Machine-learning estimates for real and hypothetical materials (not first-principles results):

compound  theory  remark  result
zinc telluride–AlAs$_{1-x}$Sb$_{x}$ (x = 0.625) heterointerface (substrate: GaSb(001))  ML-HSE06 + spin-orbit coupling  this method failed a lab check  conduction band lineup (AlAs$_{0.375}$Sb$_{0.625}$ measured from ZnTe) -0.33 eV
In$_{x}$Al$_{1-x}$As (x = 0.3125)–In$_{x}$Al$_{1-x}$As (x = 0.375) heterointerface (substrate: InP(001))  ML-HSE06 + spin-orbit coupling  this method failed a lab check  conduction band lineup (In$_{0.375}$Al$_{0.625}$As measured from In$_{0.3125}$Al$_{0.6875}$As) -0.09 eV
In0.75Al0.25As/InP on In0.28Ga0.72As(001)  ML-HSE06 + spin-orbit coupling  this method failed a lab check  conduction band lineup (InP measured from In$_{0.75}$Al$_{0.25}$As) 0.10 eV
Hg$_{0.5}$Zn$_{0.375}$Mg$_{0.125}$S–GaAs$_{1-x}$P$_{x}$ (x = 0.6875) heterointerface (substrate: GaAs(001))  ML-HSE06 + spin-orbit coupling  this method failed a lab check  conduction band lineup (GaAs$_{0.3125}$P$_{0.6875}$ measured from Hg$_{0.5}$Zn$_{0.375}$Mg$_{0.125}$S) 0.91 eV
Si$_{1-x}$Ge$_{x}$ (x = 0.875)–zinc selenide heterointerface (substrate: Si$_{0.03}$Ge$_{0.97}$(001))  ML-HSE06 + spin-orbit coupling  this method failed a lab check  conduction band lineup (ZnSe measured from Si$_{0.125}$Ge$_{0.875}$) 0.01 eV
Si$_{1-x}$Ge$_{x}$ (x = 0.3125)–In$_{x}$Al$_{1-x}$As (x = 0.1875) heterointerface (substrate: Ge(001))  ML-HSE06 + spin-orbit coupling  this method failed a lab check  conduction band lineup (In$_{0.1875}$Al$_{0.8125}$As measured from Si$_{0.6875}$Ge$_{0.3125}$) 0.56 eV
Cd$_{x}$Mg$_{1-x}$Te (x = 0.625)–indium antimonide heterointerface (substrate: InSb(001))  ML-HSE06 + spin-orbit coupling  this method failed a lab check  conduction band lineup (InSb measured from Cd$_{0.625}$Mg$_{0.375}$Te) -0.80 eV
In$_{x}$Ga$_{1-x}$As (x = 0.0625)–In$_{0.0625}$Al$_{0.1875}$Ga$_{0.75}$As heterointerface (substrate: GaAs(001))  ML-HSE06 + spin-orbit coupling  this method failed a lab check  conduction band lineup (In$_{0.0625}$Al$_{0.1875}$Ga$_{0.75}$As measured from In$_{0.0625}$Ga$_{0.9375}$As) 0.16 eV
Si$_{1-x}$Ge$_{x}$ (x = 0.625)–silicon heterointerface (substrate: Si$_{0.6875}$Ge$_{0.3125}$(001))  ML-HSE06 + spin-orbit coupling  this method failed a lab check  conduction band lineup (Si measured from Si$_{0.375}$Ge$_{0.625}$) -0.43 eV
In$_{0.875}$Ga$_{0.125}$As$_{0.4375}$P$_{0.5625}$–indium phosphide heterointerface (substrate: InP(110))  ML-HSE06 + spin-orbit coupling  this method failed a lab check  conduction band lineup (InP measured from In$_{0.875}$Ga$_{0.125}$As$_{0.4375}$P$_{0.5625}$) 0.16 eV
Hg$_{x}$Mg$_{1-x}$Te (x = 0.3125)–CdSe$_{1-x}$Te$_{x}$ (x = 0.75) heterointerface (substrate: CdTe(001))  ML-HSE06 + spin-orbit coupling  this method failed a lab check  conduction band lineup (CdSe$_{0.25}$Te$_{0.75}$ measured from Hg$_{0.3125}$Mg$_{0.6875}$Te) -0.36 eV
magnesium sulfide–Hg$_{0.625}$Zn$_{0.1875}$Mg$_{0.1875}$S heterointerface (substrate: GaAs(001))  ML-HSE06 + spin-orbit coupling  this method failed a lab check  conduction band lineup (Hg$_{0.625}$Zn$_{0.1875}$Mg$_{0.1875}$S measured from MgS) -1.58 eV